* AlCrSnAs$_2$PtO$_8$ in P1: ML-r2SCAN+rVV10 hole effective mass m$_p$* 3.06 m₀
* C$_4$H$_7$ON in P$\bar{1}$: ML-r2SCAN+rVV10 hole effective mass m$_p$* 6.3 m₀
* Na2B12H12 in P21/c: ML-r²SCAN hole effective mass m$_p$* 9.5 m₀
* Bi$_2$TiO$_5$ in C2/c: ML-r²SCAN hole effective mass m$_p$* 2.29 m₀
* Cs$_3$Ba$_2$TaO$_6$ in C2/m: ML-r2SCAN+rVV10 hole effective mass m$_p$* 2.70 m₀
* Rb$_2$CuI$_7$ in I4/mmm: ML-r2SCAN+rVV10 hole effective mass m$_p$* 0.50 m₀
* Li2VF6 in R-3: ML-r2SCAN+rVV10 hole effective mass m$_p$* 21.8 m₀
* K$_2$Al(CO$_3$)(PO$_4$) in P2$_1$/m: ML-r²SCAN hole effective mass m$_p$* 17.7 m₀
* AlSiAsSe in P3m1: ML-r2SCAN+rVV10 hole effective mass m$_p$* 0.44 m₀
* CdMgO2 in I-42d: ML-r²SCAN hole effective mass m$_p$* 2.49 m₀
* TlSbF4 in P21/c: ML-r²SCAN hole effective mass m$_p$* 2.77 m₀
* KLuZnS3 in Cmcm: ML-r²SCAN hole effective mass m$_p$* 0.87 m₀
* Cd$_3$Cu$_2$Fe$_2$O$_5$Se$_2$ in Pc: ML-r²SCAN hole effective mass m$_p$* 2.47 m₀
* C$_{13}$H$_{20}$ClN$_3$O$_2$ in P$\bar{1}$, carriers: holes: ML-HSE06 with spin-orbit coupling where it matters, averaged at 300 K, over all directions avg. m$_h$* at the HSE06 level 9.6 m₀
* Tl2Si3O7 in P-421m: ML-r²SCAN hole effective mass m$_p$* 3.6 m₀
* MnAs$_2$Se$_4$ in R$\bar{3}$m: ML-r2SCAN+rVV10 hole effective mass m$_p$* 0.85 m₀
* GeOF$_2$ in P2$_1$/c: ML-r2SCAN+U hole effective mass m$_p$* 11.0 m₀
* Ti$_6$Ag$_3$Bi$_3$P$_2$O$_{23}$ in P$\bar{3}$m1: ML-r²SCAN hole effective mass m$_p$* 8.8 m₀
* Ca$_3$B$_7$O$_{13}$F in R3c: ML-r²SCAN hole effective mass m$_p$* 13.3 m₀
* Rb$_2$AgSb in Cmcm: ML-r2SCAN+rVV10 hole effective mass m$_p$* 3.03 m₀
* C2H4N2O2 in P21/c: ML-r2SCAN+rVV10 hole effective mass m$_p$* 3.6 m₀
* CaAgAs$_3$O$_9$ in P$\bar{1}$: ML-r²SCAN hole effective mass m$_p$* 8.5 m₀
* TbTiVN4 in P212121: ML-r²SCAN hole effective mass m$_p$* 1.40 m₀
* mercuric tungstate in I4$_1$/amd: ML-r²SCAN hole effective mass m$_p$* 2.20 m₀
* sodium aluminum molybdate in C2: ML-r²SCAN hole effective mass m$_p$* 6.3 m₀
* Cd$_5$PbBr$_{12}$ in C2/m: ML-r2SCAN+rVV10 hole effective mass m$_p$* 2.18 m₀
* AgGaSiO$_4$ in R3c: ML-r²SCAN hole effective mass m$_p$* 9.5 m₀
* Li$_4$MgPtSe$_3$O$_3$ in P4/mnc: ML-r²SCAN hole effective mass m$_p$* 0.86 m₀
* Sr$_2$HfMgTi$_2$O$_9$ in F$\bar{4}$3m: ML-r²SCAN hole effective mass m$_p$* 1.99 m₀
* Pb$_4$SnF$_{10}$ in R$\bar{3}$m: ML-r²SCAN hole effective mass m$_p$* 4.7 m₀
* Rb$_3$La$_2$GdMn$_3$Te$_9$ in P2$_1$/c: ML-r2SCAN+rVV10 hole effective mass m$_p$* 1.71 m₀
* NaMgAlZn$_3$O$_6$ in C2/m: ML-r²SCAN hole effective mass m$_p$* 2.12 m₀